Estimated by a model fitted to DFT

Crystal & Theory & Remark & Ideal work of separation (W_sep) [J m-2] \\
\hline
CuAu (101)–B-terminated ZrB2 (0001) interface & surrogate r2SCAN+rVV10 & this method has passed no lab check, and failed one on pairs that react & 3.39 \\